Surrogate-model predictions

Q: What does surrogate r2SCAN+rVV10 give for Hf(101̄1) (P6₃/mmc) covered by W(110) (Im3̄m)?
A: The interface separation energy is 5.11 J m⁻².

Task: estimate the surrogate r2SCAN+rVV10 result for CuAu(101) on top of GaN(101̄0) (wurtzite structure) (remark: this method failed its lab check).
Answer: work of interfacial separation per unit area 1.62 J m⁻²